Properties predicted by machine learning for known or invented materials:

ML-r²SCAN+rVV10 predicts that the sinoite-type Si2N2O(010)/Mo(110) interface (remark: this method failed a lab check) has a work of separation of 2.87 J/m².
ML-r²SCAN+rVV10 predicts that the rock salt-type BaO(110)/Os(0001) interface (remark: this method failed a lab check) has a work of separation of 1.28 J/m².
ML-r²SCAN+rVV10 gives Cu(001) on Si-ended Ti3SiC2(0001) (312 MAX structure) (remark: this method failed a lab check) a work of separation of 3.53 J/m².
ML-r²SCAN+rVV10 gives the WC-terminated ζ-Fe2N-type W2C(110)/Ru(0001) interface (remark: this method failed a lab check) a work of separation of 4.96 J/m².
ML-r²SCAN+rVV10 predicts that the Ta-terminated ε-Fe2N-type Ta2N(10−11)/Pt(001) interface (remark: this method failed a lab check) has a work of separation of 5.95 J/m².
ML-r²SCAN+rVV10 predicts that Na(110) on ThO2(110) (fluorite structure) (remark: this method failed a lab check) has a work of separation of 0.78 J/m².
ML-r²SCAN+rVV10 predicts that the Ga-terminated 211 MAX-type Ti2GaC(0001)/Sb(0001) interface (remark: this method failed a lab check) has a work of separation of 0.82 J/m².
ML-r²SCAN+rVV10 predicts that Bi(0001) on RuO2(110) (rutile structure) (remark: this method failed a lab check) has a work of separation of 1.13 J/m².
ML-r²SCAN+rVV10 predicts that the orthorhombic perovskite-type LaScO3(010)/Na(110) interface (remark: this method failed a lab check) has a work of separation of 1.36 J/m².
ML-r²SCAN+rVV10 gives the Si3N4(10−10) (β-silicon nitride type)/La(001) interface (remark: this method failed a lab check) a work of separation of 3.16 J/m².
ML-r²SCAN+rVV10 gives the olivine-type Mg2SiO4(100)/Ba(110) interface (remark: this method failed a lab check) a work of separation of 1.00 J/m².
ML-r²SCAN+rVV10 gives CoAl(110) on Si-ended Mo5Si3(110) (W5Si3 structure) (remark: this method failed a lab check) a work of separation of 3.50 J/m².
ML-r²SCAN+rVV10 gives the X1 oxyorthosilicate-type La2SiO5(−101)/Ba(110) interface (remark: this method failed a lab check) a work of separation of 0.82 J/m².
ML-r²SCAN+rVV10 predicts that Rh(111) on HfC(110) (rock salt structure) (remark: this method failed a lab check) has a work of separation of 5.07 J/m².
ML-r²SCAN+rVV10 predicts that the Si-terminated W5Si3-type Mo5Si3(110)/Nb(110) interface (remark: this method failed a lab check) has a work of separation of 4.18 J/m².
ML-r²SCAN+rVV10 gives the SrO-terminated cubic perovskite-type SrTiO3(001)/Fe(110) interface (remark: this method failed a lab check) a work of separation of 1.09 J/m².
ML-r²SCAN+rVV10 predicts that TiN(001) on TaB(101) (CrB structure) (remark: this method failed a lab check) has a work of separation of 2.51 J/m².
ML-r²SCAN+rVV10 gives the orthorhombic perovskite-type LaGaO3(120)/Ni(001) interface (remark: this method failed a lab check) a work of separation of 1.74 J/m².
ML-r²SCAN+rVV10 gives Sn(100) on Si-ended Ti3SiC2(0001) (312 MAX structure) (remark: this method failed a lab check) a work of separation of 1.50 J/m².
ML-r²SCAN+rVV10 gives the Al-terminated 211 MAX-type Ta2AlC(0001)/Ag(111) interface (remark: this method failed a lab check) a work of separation of 2.68 J/m².
ML-r²SCAN+rVV10 predicts that the N-terminated ε-Fe2N-type Ta2N(0001)/Pd(111) interface (remark: this method failed a lab check) has a work of separation of 2.31 J/m².
ML-r²SCAN+rVV10 gives the TaN-terminated TaN(10−11) (tungsten carbide type)/K(110) interface (remark: this method failed a lab check) a work of separation of 0.90 J/m².
ML-r²SCAN+rVV10 predicts that Cu3Au(111) on TiC(110) (rock salt structure) (remark: this method failed a lab check) has a work of separation of 3.31 J/m².
ML-r²SCAN+rVV10 gives the ilmenite-type MgTiO3(10−14)/V(110) interface (remark: this method failed a lab check) a work of separation of 2.42 J/m².
ML-r²SCAN+rVV10 gives the FeSi-type RhSi(110)/Ag(001) interface (remark: this method failed a lab check) a work of separation of 2.14 J/m².
ML-r²SCAN+rVV10 predicts that Ni(111) on LiGaO2(010) (β-NaFeO2 structure) (remark: this method failed a lab check) has a work of separation of 1.58 J/m².
ML-r²SCAN+rVV10 gives Pd(001) on Ta2Si(112) (CuAl2 structure) (remark: this method failed a lab check) a work of separation of 5.00 J/m².
ML-r²SCAN+rVV10 predicts that the N-terminated ε-Fe2N-type Ta2N(0001)/AgMg(110) interface (remark: this method failed a lab check) has a work of separation of 1.76 J/m².
ML-r²SCAN+rVV10 gives Tl(0001) on VB(101) (CrB structure) (remark: this method failed a lab check) a work of separation of 1.67 J/m².
ML-r²SCAN+rVV10 gives the scheelite-type LiYF4(112)/Zn(0001) interface (remark: this method failed a lab check) a work of separation of 0.31 J/m².
ML-r²SCAN+rVV10 gives Rh(001) on In2O3(0001) (corundum structure) (remark: this method failed a lab check) a work of separation of 1.65 J/m².
ML-r²SCAN+rVV10 predicts that the orthorhombic perovskite-type CaTiO3(001)/AgMg(110) interface (remark: this method failed a lab check) has a work of separation of 1.16 J/m².